# Approximate values from a learned model for known or invented materials

With ML-r²SCAN+rVV10, we obtain for C<sub>8</sub>H<sub>9</sub>N<sub>3</sub>S in P2<sub>1</sub> an elastic constant (C66) of 5.5 GPa. With ML-r2SCAN, we obtain for Nd<sub>3</sub>ScAlCoS<sub>10</sub> in P1 a transverse sound speed of 2.62 km/s. With ML-r2SCAN, we obtain for Y2ZnAl7 in P-4m2 an interband ε2 (2 eV) of 29.6. Calculations on the chromium hafnium oxide CrHf<sub>2</sub>O<sub>5</sub> in P-1 with ML-r2SCAN yield a Curie Weiss temperature of -191 K. Calculations on NaBTi3O8 in Cm with ML-r²SCAN shifted to the HSE06 gap yield an efficiency of an ideal solar cell 0.5 μm thick by direct absorption of 0.0 %. With ML-r²SCAN+rVV10 shifted to the HSE06 gap, we obtain for the cesium barium niobium selenide CsBaNbSe<sub>4</sub> in P2<sub>1</sub>/m a refractive index at 589 nm (along c) of 2.58. Calculations on HoLa<sub>2</sub>Zn<sub>6</sub> intermetallic in P6/mmm with ML-r2SCAN yield an elastic constant (C44) of 29.7 GPa. Calculations on Na3Mn(NO3)F6 in P1 with ML-r2SCAN yield a net magnetic moment of 0.118 μB per atom. With ML-r2SCAN, we obtain for MgZrGaZn intermetallic in F-43m a plasmonic quality −ε1/ε2 at 633 nm of 0.00. Calculations on Ba<sub>7</sub>Cd<sub>6</sub>H<sub>12</sub>I<sub>6</sub> in P6<sub>3</sub> (absolute temperature 300 K) with ML-r2SCAN yield a four phonon percent of heat carrying phonons scattering of 11.0. Calculations on rock-salt HoAs (100) on top of hexagonal MoN (10-10) with ML-r²SCAN+rVV10 yield a contact potential of -0.35 eV. Calculations on Sr<sub>2</sub>IrCu<sub>8</sub> intermetallic in P4/mmm with ML-r2SCAN yield a states at the Fermi level of 0.370 per eV per atom. Calculations on the calcium zinc zirconium nitride CaZnZr<sub>2</sub>N<sub>4</sub> in Cm with ML-r2SCAN yield a volume of 12.9 Å³ per atom. With ML-r2SCAN, we obtain for HfZrBiS in I-4 a resistivity times mean free path along worst axis of 27.8 ×10⁻¹⁶ Ω m². Calculations on Rh5PtZn4 in P4/mmm with ML-r2SCAN yield a reflectance (450 nm) of 56.3 %. Calculations on non-crystalline titanium-carbon-oxygen-hydrogen (55 at.% Ti, 10 at.% C, 3 at.% O and 32 at.% H, density 2.177 g/cm³) with ML-r²SCAN+rVV10 (remark: a learned potential made the glass; the potential biases the coordination) yield a mean coordination of 7.8.